Estimated by a model fitted to DFT

{"formula": "film of Os(0001) on brookite-structured TiO2(001)", "xc": "ML-estimated r²SCAN+rVV10", "remark": "this method failed a lab check: a work of adhesion's change between two substrates", "interface separation energy [J/m²]": 1.48}
{"formula": "film of Re(0001) on BeAl2O4(101)", "xc": "ML-estimated r²SCAN+rVV10", "remark": "this method failed a lab check: a work of adhesion's change between two substrates", "interface separation energy [J/m²]": 1.68}
{"formula": "Pm-3m Ti3InN(100) on Im-3m Na(110)", "xc": "ML-estimated r²SCAN+rVV10", "work of separation per unit area [J/m²]": 0.97}
{"formula": "film of RuAl(110) on MoN(10−10)", "xc": "ML-estimated r²SCAN+rVV10", "remark": "this method has passed no lab check, and failed one on pairs that react", "interface separation energy [J/m²]": 3.26}
{"formula": "P-3m1 ZrTe2(0001) on R-3 CrGeTe3(0001)", "xc": "ML-estimated r²SCAN+rVV10", "remark": "this method failed a lab check: work of separation", "work of separation per unit area [J/m²]": 0.32}
{"formula": "film of Os(0001) on B-terminated Ta2B(001)", "xc": "ML-estimated r²SCAN+rVV10", "remark": "this method has passed no lab check, and failed one on pairs that react", "interface separation energy [J/m²]": 5.66}
{"formula": "Fd-3m LuIr2(111) on P213 CoSi(100)", "xc": "ML-estimated r²SCAN+rVV10", "work of separation per unit area [J/m²]": 4.06}
{"formula": "F-43m CdS(110) on I4/mcm Ba3TiS5(001)", "xc": "ML-estimated r²SCAN+rVV10", "work of separation per unit area [J/m²]": 0.68}
{"formula": "monoclinic Pd7Se2(10-1)/cubic LaAlO3(100) interface", "xc": "ML-estimated r²SCAN+rVV10", "remark": "this method failed a lab check: work of separation", "work of separation per unit area [J/m²]": 1.45}
{"formula": "cubic AlAs(111)A/orthorhombic RuAs2(010) interface", "xc": "ML-estimated r²SCAN+rVV10", "work of separation per unit area [J/m²]": 1.13}
{"formula": "tetragonal Sn(110)/bcc Nb(100) interface", "xc": "ML-estimated r²SCAN+rVV10", "work of separation per unit area [J/m²]": 3.25}
{"formula": "cubic V3Ge(110)/cubic Co2MnSi(110) interface", "xc": "ML-estimated r²SCAN+rVV10", "work of separation per unit area [J/m²]": 4.77}